C2/m As2Te3(100) on Fd-3m ZnGa2O4(100) | ML-r2SCAN+rVV10 (remark: this method failed a lab check) | work of separation: 0.6 J/m2
Ia-3 Lu2O3(100) on Fd-3m Si(110), fit 2 | ML-r2SCAN+rVV10 (remark: this method failed a lab check) | work of separation: 1.9 J/m2
rhombohedral Bi(01-12) on top of cubic ScNiBi(110) | ML-r2SCAN+rVV10 (remark: this method failed a lab check) | work of separation: 1.2 J/m2
hexagonal WB₂(0001) on top of orthorhombic Gd₃NbO₇(010) | ML-r2SCAN+rVV10 (remark: this method failed a lab check) | work of separation: 1.4 J/m2
cubic KCl(100) on top of orthorhombic NiGe(101) | ML-r2SCAN+rVV10 (remark: this method failed a lab check) | work of separation: 0.4 J/m2
orthorhombic Co₂Si(100) on top of tetragonal Ni₃P(110) | ML-r2SCAN+rVV10 (remark: this method failed a lab check) | work of separation: 4.0 J/m2
Fm-3m BaTe(100) on Pmc21 ScAlN2(010) [wurtzite (10-10)] | ML-r2SCAN+rVV10 (remark: this method failed a lab check) | work of separation: 0.9 J/m2
P-6m2 WC(10-11) on I-42m Zr3GeO8(101) | ML-r2SCAN+rVV10 (remark: this method failed a lab check) | work of separation: 2.5 J/m2